formula	symmetry	system	theory	remark	result
Hg2SeTe3Zn2	C2	Mn-for-Zn substitution (Mn_Zn)	ML-r2SCAN+rVV10 with HSE06 band edges	further charges may be stable	(0/+1) donor level above the valence band 0.01 eV
amorphous Ga72Fe20B8 oxynitride with 58% N	-	-	ML-r2SCAN with HSE06's shift	a learned potential made the glass; this method failed a lab check	estimated optical band gap (Tauc) 2.82 eV
Ag2S4Tl2U	C222	-	ML-DFT-r2SCAN	-	isotopically pure average lattice thermal conductivity at 300 K (r2SCAN, BTE) 0.46 W/(m·K)
ScGa on GaP(110)	-	-	ML-r2SCAN with HSE06 band edges	this method failed a lab check	n-type Schottky barrier height 1.01 eV